ML estimates for possibly hypothetical materials (not simulated directly).

We ran ML-r²SCAN+rVV10 on 66SiO2–18SrO–16TeO2 glass (mol%) (remark: a learned potential made the glass) and found that its per-atom formation energy is -2.7 eV per atom.
When amorphous Si42Hf32Sb26 oxide is calculated with ML-r²SCAN+rVV10 (remark: a learned potential made the glass), the per-atom formation energy is -2.8 eV per atom.
We ran ML-r²SCAN+rVV10 on 73.4SiO2–14.6Ta2O5–12Al2O3 glass (mol%) (remark: a learned potential made the glass) and found that its per-atom formation energy is -3.0 eV per atom.
We ran ML-r²SCAN+rVV10 on amorphous Ga63S37 (remark: a learned potential made the glass) and found that its per-atom formation energy is -0.4 eV per atom.
We ran ML-r²SCAN+rVV10 on Sn40B9Sb3Te48 glass (remark: a learned potential made the glass) and found that its per-atom formation energy is -0.1 eV per atom.
We ran ML-r²SCAN+rVV10 on 71.2ZrO2–25Al2O3–3.8TiO2 glass (mol%) (remark: a learned potential made the glass) and found that its per-atom formation energy is -3.5 eV per atom.
When 65.3In2O3–26.4SiO2–8.3GeO2 glass (mol%) is calculated with ML-r²SCAN+rVV10 (remark: a learned potential made the glass), the per-atom formation energy is -2.0 eV per atom.
We ran ML-r²SCAN+rVV10 on 64.9TiO2–21.6Nb2O5–13.5La2O3 glass (mol%) (remark: a learned potential made the glass) and found that its per-atom formation energy is -3.3 eV per atom.